| Compound | Symmetry | System | Theory | Remark | (+1/0) charge transition level below the CBM [eV] |
|---|---|---|---|---|---|
| Mg5Te4S | Immm | sulfur interstitial (S_i) | ML-DD-RSH-CAM | further charges may be stable | 1.71 |